## CaAlGa (No. 12)
ML-r2SCAN results
elastic constant (C66): 42 GPa

## LaBi₇Ti₁₆O₄₄ (No. 1)
ML-r2SCAN results
elastic constant (C66): 65 GPa

## Ho6Zn18Ni8Ge3 (Ccce)
ML-r2SCAN results
elastic constant (C66): 58 GPa

## Cs₄NaInSb₃ (No. 2)
ML-r2SCAN+rVV10 results
elastic constant (C66): 7 GPa

## Mn₅Ga₆Ni₃Ir (No. 42)
ML-r2SCAN results
elastic constant (C66): 64 GPa

## Sc12SiIn3 (P4/mmm)
ML-r2SCAN results
elastic constant (C66): 54 GPa

## Sr₃Sn₄Zn₄ (No. 71)
ML-r2SCAN results
elastic constant (C66): 30 GPa

## Zr₆Mg₅Ge (No. 65)
ML-r2SCAN results
elastic constant (C66): 7 GPa